Machine-learning estimates, not calculations

ML-predicted HSE06 predicts that an In atom occupying a Si lattice site complexed with a N antisite on the O site in sinoite (Si2N2O) has a pair binding energy (In_Si^0 + N_O^0 -> (In_Si-N_O)^0, energy cost of separating the pair) of 0.94 eV.
estimated HSE06 predicts that B on Al's site next to Re on La's site in rhombohedral LaAlO3 (R-3c) has a pair binding energy (p-type limit, E_F = E_v, energy cost of separating the pair) of -0.16 eV.
ML-HSE06 gives a F atom occupying a P lattice site complexed with a Zn atom occupying a Ga lattice site in zincblende GaP (F-43m, no. 216) a pair binding energy (F_P^2+ + Zn_Ga^- -> (F_P-Zn_Ga)^+, energy cost of separating the pair) of 1.29 eV.
estimated HSE06 predicts that an I atom occupying an O lattice site complexed with a Fe interstitial defect in theta-Al2O3 has a pair binding energy (neutral pair from neutral constituents, energy cost of separating the pair) of 0.66 eV.
estimated HSE06 gives a C atom occupying an O lattice site complexed with a Cu atom occupying a Zr lattice site in ordered Hf0.5Zr0.5O2 (Pc, no. 7) (ordered alloy structure) a pair binding energy (C_O^2+ + Cu_Zr^2- -> (C_O-Cu_Zr)^0, energy cost of separating the pair) of 3.45 eV.
estimated HSE06 gives a La atom occupying a Hf lattice site complexed with a Ni interstitial defect in HfO2 (Pca21, no. 29) a pair binding energy (n-type limit, E_F = E_c, energy cost of separating the pair) of 0.27 eV.
ML-estimated HSE06 gives an Ag atom occupying a Ga lattice site complexed with a P atom occupying a N lattice site in α-GaN a pair binding energy (E_F = E_v + E_g/2, energy cost of separating the pair) of 0.65 eV.
ML-estimated HSE06 gives a Be atom occupying a W lattice site complexed with a Nb atom occupying a W lattice site in 2H-WSe2 a pair binding energy (neutral pair from neutral constituents, energy cost of separating the pair) of 0.5 eV.